Output of a DFT surrogate for possibly hypothetical materials (not first-principles results)

We ran ML-r2SCAN on Zr3CuSr intermetallic [#63] and found that its ε″ (interband, 5 eV) is 5.46.
We ran ML-r²SCAN+rVV10 on SiGeSe4 [#112] and found that its effective mass of electrons in the (001) plane is 0.47 mₑ.